# Neural-network predictions for known or invented materials (not simulated directly)

With ML-r2SCAN+rVV10, we obtain for trigonal MnRe4PtO16 (P-3m1) an estimated band-gap energy of 0.63 eV.

With ML-r2SCAN, we obtain for hexagonal Sr2Cu6As3 (P-62m) an estimated band-gap energy of 0.00 eV.

Calculations on rhombohedral Ca7Nb7Sn7O34 (R-3c) with ML-r2SCAN yield an estimated band-gap energy of 0.00 eV.

Calculations on hexagonal ScBiTe3 (P6_3/mmc) with ML-r2SCAN+rVV10 yield an estimated band-gap energy of 0.79 eV.

Calculations on cubic Ba2GeO3 (F-43m) with ML-r2SCAN yield an estimated band-gap energy of 2.56 eV.

Calculations on cubic Sr3Ti3O8 (Fd-3m) with ML-r2SCAN yield an estimated band-gap energy of 0.00 eV.

Calculations on monoclinic PtMoSe4 (P2_1/m) with ML-r2SCAN+rVV10 yield an estimated band-gap energy of 0.00 eV.

With ML-r2SCAN, we obtain for Pt8Ga (I4/mmm) an estimated band-gap energy of 0.00 eV.

Calculations on Zr6TaMn8Se (P4/mmm) with ML-r2SCAN yield an estimated band-gap energy of 0.00 eV.

Calculations on tetragonal Eu5Pb3 (I4/mcm) with ML-r2SCAN yield an estimated band-gap energy of 0.00 eV.

Calculations on tetragonal Ba12Pt3S3Br2Cl4 (P4/mmm) with ML-r2SCAN+rVV10 yield an estimated band-gap energy of 0.00 eV.

With ML-r2SCAN, we obtain for tetragonal LaIn5O4 (P4/nmm) an estimated band-gap energy of 0.00 eV.

With ML-r2SCAN, we obtain for NbIn6Co2B3 (P1) an estimated band-gap energy of 0.00 eV.

Calculations on triclinic KInCo4Te3O6F10 (P1) with ML-r2SCAN+U yield an estimated band-gap energy of 3.34 eV.

Calculations on triclinic PdZn7Ga8As12P4 (P1) with ML-r2SCAN yield an estimated band-gap energy of 0.04 eV.

Calculations on monoclinic Si7H18C7N2O2 (Pc) with ML-r2SCAN+rVV10 yield an estimated band-gap energy of 4.68 eV.